Predictions of a model fitted to DFT for materials that may not exist (not calculations).

- monoclinic ZnAl<sub>3</sub>GeN<sub>5</sub> (010) surface [Cm, #8]: ML-DFT (r2SCAN) ionization potential 5.47 eV
- monoclinic La<sub>3</sub>Hf<sub>2</sub>AlZn<sub>11</sub>Ru (100) surface [C2, #5]: ML-DFT (r2SCAN) surface energy 1.27 J/m2
- melt-quenched amorphous Al<sub>2</sub>O<sub>3</sub>-ZrO<sub>2</sub>-SiO<sub>2</sub> (molar ratio 26.6:48.1:25.3): ML-DFT (r2SCAN) (remark: a learned potential made the glass) zero-frequency dielectric constant 12.2
- Si(111)/PdH interface, with segregated Se: ML-r²SCAN with HSE06 band edges (remark: this method failed a lab check) φ<sub>Bn</sub> 0.38 eV
- melt-quenched amorphous S<sub>63</sub>Ba<sub>17</sub>Se<sub>15</sub>Sb<sub>5</sub>: ML-hybrid DFT (HSE06) (remark: a learned potential made the glass) estimated electronic gap not counting tail states 2.45 eV
- SrPb5Se6 [C2/m], (201) surface, from the bulk band edges: ML-hybrid DFT (HSE06) ionization potential 4.67 eV
- monoclinic Li<sub>2</sub>MgGeO<sub>4</sub> (010) surface [Pc, #7]: ML-DFT (r2SCAN) surface energy 1.00 J/m2
- amorphous In81Sn11W8 oxide: ML-DFT (r2SCAN) (remark: a learned potential made the glass) zero-frequency dielectric constant 17.0
- 1L GaS on an Al(100) electrode: ML-r²SCAN+rVV10 rigid work of separation 0.27 J/m2
- monoclinic KAgMo<sub>2</sub>O<sub>4</sub> [C2/m, #12]: ML-PBEsol+U ε<sub>∞</sub> 6.21
- tetragonal ordered Tl<sub>2</sub>CdSi<sub>0.5</sub>Sn<sub>0.5</sub>Te<sub>4</sub> (110) surface [I-42m, #121]: ML-r²SCAN+rVV10 ionization potential 4.58 eV
- rhombohedral Ti<sub>3</sub>GeTe<sub>4</sub> [R3m, #160], neutral Te vacancy (VTe), tellurium chemical potential at its upper limit: ML-r²SCAN+rVV10 E<sub>form</sub> 2.90 eV